Estimates from a network trained on simulations for real and hypothetical materials (not calculations).

When Ni5Ag4 (I4/mmm) is calculated with ML-r2SCAN meta-GGA, the ΔH<sub>f</sub> is 0.19 eV atom⁻¹.